Formula & Space group & Case & Method & Remark & Result \\
\hline
Pm-3m CoAl(100) on P-3m1 Er2O2Se(0001) & - & - & ML-r²SCAN+rVV10 & - & interface dipole barrier 1.12 eV \\
BaZn2(TaO4)2 & R-3 & neutral O vacancy & ML-GGA-PBEsol & - & net moment change per monovacancy (ΔM$_{vac}$) 0.000 μ_B \\
In2S3 & I41/amd & Co on In's site & ML-r²SCAN with HSE06 band edges & further charges may be stable & transition level ε(0/-) measured down from the CBM 0.76 eV \\
KOsOCl$_{4}$ & C2/m, #12 & - & ML-r²SCAN+rVV10 shifted to the HSE06 gap & - & birefringence Δn at long wavelengths 1.18 \\